formula & symmetry & case & theory & remark & result \\
\hline
amorphous Hf43Al38Ti19 oxide & - & - & ML-r2SCAN+rVV10 & a learned potential made the glass & E_form -3.5 eV per atom \\
Zn3TeS2 & #9 & zinc-site nickel (NiZn) & ML-HSE06 hybrid DFT & further charges may be stable & trap level Et − Ev (0/-1) 1.6 eV \\
Sc2O3 & #206 & oxygen-site nitrogen (NO), under the most favorable growth conditions for the defect & ML-r2SCAN with HSE06 band edges & further charges may be stable & energy of defect formation with the Fermi level at the gap centre 1.7 eV \\
Ni(001)/TiSi2(001) (C54 type) interface & - & - & ML-r2SCAN+rVV10 & this method failed a lab check & interfacial cleavage energy 4.7 J m⁻² \\
In0.625Al0.375As0.5625P0.4375–InPSb (Sb fraction 0.3125) heterointerface grown on InP(110) & - & - & ML-HSE06 + SOC & this method failed a lab check & conduction band offset of InP0.6875Sb0.3125 with respect to In0.625Al0.375As0.5625P0.4375 -0.2 eV \\
Au3SrBa3 & #63 & - & ML-r2SCAN meta-GGA & - & heat of formation -0.7 eV per atom \\
Al3LaTe6 & #130 & (001) facet & ML-r2SCAN meta-GGA & - & ionization energy 5.1 eV \\
Mg2Na2Si5O13 & #2 & - & ML-DD-r2SCANH & - & estimated VBM–CBM gap 9.1 eV \\
In0.4375Al0.5625As0.25P0.75–GaAsP (P fraction 0.125) heterointerface grown on In0.125Ga0.875As(001) & - & - & ML-HSE06 + SOC & this method failed a lab check & conduction band offset of GaAs0.875P0.125 with respect to In0.4375Al0.5625As0.25P0.75 -0.2 eV \\
Hf & Im-3m & (001) surface & ML-r2SCAN meta-GGA & - & surface energy 1.7 J m⁻² \\
two-layer PbBi2Te4 & - & - & ML-r2SCAN+rVV10 & this method failed a lab check & reversible work of separation per unit interface area 0.31 J m⁻² \\
non-crystalline Al0.94Sn0.06O0.612N0.612 & - & - & ML-r2SCAN with HSE06's shift & a learned potential made the glass; this method failed a lab check & estimated optical gap E_opt from Tauc extrapolation 3.7 eV \\
K2PtS4C4N4 & #14 & - & ML-HSE06 hybrid DFT & - & estimated VBM–CBM gap 2.8 eV \\
BaGa2In2O7 & Cmcm & - & ML-r2SCAN meta-GGA & without LO-TO splitting & highest phonon wavenumber at q = 0 (without LO–TO splitting) 770 1/cm \\
ZnAg2F4 & #14 & (100) facet & ML-RPBE & - & hydrogen adsorption energy calculated with the RPBE functional 0.3 eV \\
Al2AuPd4Y & #139 & Au_Y + Y_Au antisite pair, charge: 0 & ML-r2SCAN meta-GGA & - & antisite pair formation energy (nearby sites) 1.6 eV \\
AuBiOS & #129 & - & ML-r2SCAN meta-GGA & - & estimated VBM–CBM gap 0.3 eV \\
SnHfCs2Te4 & #10 & - & ML-r2SCAN+rVV10 & - & heat of formation -1.0 eV per atom \\
Si0.9375Ge0.0625/Si0.71875Ge0.28125 on Si0.78125Ge0.21875(001) & - & - & ML-HSE06 + SOC & this method failed a lab check & conduction band offset of Si0.71875Ge0.28125 with respect to Si0.9375Ge0.0625 0.2 eV \\
PbSb2O6(11-20)/MgBr2(0001) interface & - & - & ML-r2SCAN+rVV10 with HSE06 band edges & - & valence band offset of PbSb2O6 with respect to MgBr2 0.5 eV \\
WIr3/c-BN(001) contact & - & - & ML-r2SCAN meta-GGA & - & interface energy per unit area 4.7 J m⁻² \\
monolayer MoSSe (Se side down) on RhTe2 & - & - & ML-r2SCAN+rVV10 with HSE06 band edges & this method failed a lab check & electron barrier height 1.2 eV \\
MgSiO3 & #148 & magnesium-site scandium (ScMg) & ML-r2SCAN with HSE06 band edges & further charges may be stable & trap level Et − Ev (0/-1) 7.5 eV \\
Zn2Pu3O8 & P4332 & - & ML-r2SCAN meta-GGA & - & αV/3 at room temperature 6 ppm/K \\